ML-r2SCAN+rVV10 gives a-In19.6B11.6Ga8.8O60 (remark: a learned potential made the glass) a formation energy per atom (E_form) of -2.06 eV atom⁻¹.
ML-r2SCAN+rVV10 gives a-Sn20.5In12Zr2.8O64.7 (remark: a learned potential made the glass) a Young's modulus of 122 GPa.
ML-r2SCAN gives the Ru(Br) alloy at 600 K a grain boundary segregation free energy of -1.58 eV.
ML-r2SCAN+rVV10 predicts that Fm-3m Pt(111) on Fm-3m Co2FeSi(110) (remark: this method failed a lab check) has an ideal work of separation of 4.63 J/m2.
ML-HSE06 + SOC predicts that In0.125Ga0.875As/GaAs0.75Sb0.25 on Si0.75Ge0.25(001) (remark: this method failed a lab check) has a barrier height for holes going from In0.125Ga0.875As to GaAs0.75Sb0.25 of -0.33 eV.
ML-r2SCAN predicts that amorphous Si50Al31Fe19 oxynitride with 46% N (remark: a learned potential made the glass) has a low-frequency dielectric constant of 8.8.
ML-r2SCAN+rVV10 with HSE06 band edges predicts that a vanadium-for-yttrium substitution in Tl2Y2US6 in C2/m (remark: further charges may be stable) has a transition level ε(0/−) measured from the VBM of 1.26 eV.
ML-HSE06 predicts that Cs2KTbI6 in P2_1 has an optical permittivity ε_opt of 3.15.